Machine-learning estimates, not calculations

crystal & symmetry & case & theory & result \\
\hline
cubic BN (boron nitride) & F-43m & F_{N}-Na_{B} pair & surrogate hybrid DFT (HSE06) & binding energy (positive if they attract) (Fermi level at the conduction band's bottom) 2.32 eV \\
quartz (silicon(IV) oxide) & P3221 & As_{Si}-Nb_{Si} pair & ML-hybrid DFT (HSE06) & binding energy (positive if they attract) (As_Si(-1) + Nb_Si(0) → As_Si–Nb_Si(-1)) 1.12 eV \\
Si (elemental silicon) & - & Li_{Si}-P_{Si} pair & ML-predicted hybrid DFT (HSE06) & binding energy (positive if they attract) (Li_Si(0) + P_Si(+1) → Li_Si–P_Si(+1)) 0.88 eV \\
Ge (germanium) & - & Lu_{Ge}-S_{Ge} pair & surrogate hybrid DFT (HSE06) & binding energy (positive if they attract) (Lu_Ge(-1) + S_Ge(+1) → Lu_Ge–S_Ge(0)) 1.34 eV \\
wurtzite AlN & P63mc & As on N's site next to Ta on Al's site & surrogate hybrid DFT (HSE06) & binding energy (positive if they attract) (As_N(+2) + Ta_Al(+2) → As_N–Ta_Al(+4)) -1.2 eV \\
wurtzite GaN & P63mc & Sr on Ga's site next to interstitial Ga & surrogate hybrid DFT (HSE06) & binding energy (positive if they attract) (Fermi level at the conduction band's bottom) 0.98 eV \\
alpha-SnO & P4/nmm & B on Sn's site next to Zn on Sn's site & ML-hybrid DFT (HSE06) & binding energy (positive if they attract) (between neutral defects) 0.44 eV \\
4H-carborundum & - & Vac_{Si}-Cl_{i} pair & ML-hybrid DFT (HSE06) & binding energy (positive if they attract) (v_Si(-2) + Cl_i(+1) → v_Si–Cl_i(-1)) 4.48 eV \\
cubic scandium sesquioxide & - & Hf_{Sc}-N_{O} pair & ML-estimated hybrid DFT (HSE06) & binding energy (positive if they attract) (Hf_Sc(-1) + N_O(-1) → Hf_Sc–N_O(-2)) 0.1 eV \\
beta-gallium sesquioxide & - & Ge_{Ga}-Ni_{i} pair & ML-estimated hybrid DFT (HSE06) & binding energy (positive if they attract) (between neutral defects) 0.1 eV \\
monoclinic hafnium(IV) oxide & P21/c & N_{O}-N_{O} pair & ML-predicted hybrid DFT (HSE06) & binding energy (positive if they attract) (N_O(+2) + N_O(+4) → N_O–N_O(+6)) 1.37 eV \\
monoclinic InGaZnO4 (indium gallium zinc oxide) & P2/m & K_{In}-Sr_{Ga} pair, atomically ordered alloy & surrogate hybrid DFT (HSE06) & binding energy (positive if they attract) (Fermi level at mid-gap) -0.49 eV \\
monoclinic zirconium(IV) oxide & P21/c & Hf_{Zr}-W_{Zr} pair & ML-predicted hybrid DFT (HSE06) & binding energy (positive if they attract) (Hf_Zr(0) + W_Zr(+2) → Hf_Zr–W_Zr(+2)) 0.05 eV \\
tetragonal HfSiO4 (hafnium(IV) silicate) & I41/amd & La_{Hf}-Sn_{Hf} pair & ML-predicted hybrid DFT (HSE06) & binding energy (positive if they attract) (between neutral defects) 0.16 eV \\
alpha-quartz germanium(IV) oxide & - & Al_{Ge}-Cu_{Ge} pair & ML-hybrid DFT (HSE06) & binding energy (positive if they attract) (Al_Ge(-1) + Cu_Ge(0) → Al_Ge–Cu_Ge(-1)) 0.9 eV \\
2H-moly disulfide & P63/mmc & Sn_{Mo}-C_{i} pair & ML-estimated hybrid DFT (HSE06) & binding energy (positive if they attract) (Sn_Mo(-2) + C_i(+1) → Sn_Mo–C_i(-1)) 1.52 eV \\